formula  symmetry  case  functional  remark  transition level above valence band (0/-1) [eV]
Li$_8$O$_6$Pb  No. 148  chlorine incorporated on the oxygen sublattice  ML-DFT-HSE06  further charges may be stable  3.5
BiLiSe$_2$  No. 92  tin incorporated on the bismuth sublattice  ML-DFT-HSE06  further charges may be stable  0.6
AuCr$_2$CuS$_4$  No. 7  phosphorus incorporated on the chromium sublattice  ML-r2SCAN with HSE06 band edges  further charges may be stable  1.2
lithium niobite (LiNbO$_2$)  -  chlorine incorporated on the oxygen sublattice  ML-r2SCAN with HSE06 band edges  further charges may be stable  2.0
As$_3$Ge$_4$InO$_{23}$Y$_4$  No. 11  vanadium incorporated on the yttrium sublattice  ML-r2SCAN with HSE06 band edges  further charges may be stable  3.8
In$_2$Se$_3$  No. 9  molybdenum incorporated on the indium sublattice  ML-DFT-HSE06  further charges may be stable  1.5
GeO$_6$SrTe  No. 149  boron incorporated on the germanium sublattice  ML-r2SCAN with HSE06 band edges  further charges may be stable  2.2
InGa7As8  F-43m  Mg on Ga's site  ML-r2SCAN with HSE06 band edges  further charges may be stable  0.0
S$_3$TaTl  No. 62  nitrogen incorporated on the sulfur sublattice  ML-r2SCAN with HSE06 band edges  further charges may be stable  0.1
hexagonal β-CCuNS  -  nitrogen-on-sulfur antisite  ML-DFT-HSE06  further charges may be stable  0.8
BaSr3F8  Pm-3m  Se on F's site  ML-r2SCAN with HSE06 band edges  further charges may be stable  4.8
Zn2TeS  Cm  Ni on Zn's site  ML-r2SCAN with HSE06 band edges  further charges may be stable  1.3
As$_2$CsPa  No. 164  aluminum incorporated on the protactinium sublattice  ML-DFT-HSE06  further charges may be stable  0.5
Ba$_2$Ge  No. 62  boron incorporated on the germanium sublattice  ML-r2SCAN with HSE06 band edges  further charges may be stable  0.4
Hf$_2$O$_6$Sn  No. 12  titanium incorporated on the oxygen sublattice  ML-DFT-HSE06  further charges may be stable  3.9
AsS$_6$Sb$_3$  No. 166  arsenic vacancy  ML-DFT-HSE06  further charges may be stable  0.3
Ca$_2$O$_7$Ta$_2$  No. 74  calcium-on-tantalum antisite  ML-DFT-HSE06  further charges may be stable  1.0
B$_2$Mg$_3$O$_6$  No. 58  lithium incorporated on the magnesium sublattice  ML-r2SCAN with HSE06 band edges  further charges may be stable  1.9
BO$_2$SeY  No. 36  scandium incorporated on the yttrium sublattice  ML-DD-RSH-CAM  further charges may be stable  3.7
CaO$_8$V$_2$Zr  No. 119  hydrogen incorporated on the oxygen sublattice  ML-DFT-HSE06  further charges may be stable  3.9
BaO$_6$Sb$_2$  No. 162  potassium incorporated on the barium sublattice  ML-DD-RSH-CAM  further charges may be stable  2.4
Ba2Bi2O7  Imma  K on Ba's site  ML-DD-RSH-CAM  further charges may be stable  1.4
In$_3$Nd$_6$P$_2$S$_{11}$Tl  No. 15  indium-on-thallium antisite  ML-DFT-HSE06  further charges may be stable; 4f levels left out  1.6
AgAlHg$_4$InNaTe$_8$  No. 2  silver vacancy  ML-r2SCAN with HSE06 band edges  further charges may be stable  0.0
Pb2P2Se6  R-3  Se vacancy  ML-DFT-HSE06  further charges may be stable  1.6
Be$_4$LiP$_3$  No. 166  phosphorus vacancy  ML-DD-RSH-CAM  further charges may be stable  1.5
Au$_2$Se$_2$Sr  No. 141  strontium vacancy  ML-r2SCAN+rVV10 with HSE06 band edges  further charges may be stable  0.1
SnS2  I41/acd  Sb on Sn's site  ML-DD-RSH-CAM  further charges may be stable  2.3
Mg2SnGeP4  I-4  Al on Ge's site  ML-DFT-HSE06  further charges may be stable  0.1
Ag2W2O7  P-1  Tm on W's site  ML-DD-RSH-CAM  further charges may be stable; 4f levels left out  1.4
Ge$_2$S$_5$Sb$_2$  No. 164  technetium incorporated on the sulfur sublattice  ML-DFT-HSE06  further charges may be stable  0.2
BeGe$_2$N$_4$Zn  No. 82  carbon incorporated on the nitrogen sublattice  ML-r2SCAN with HSE06 band edges  further charges may be stable  1.6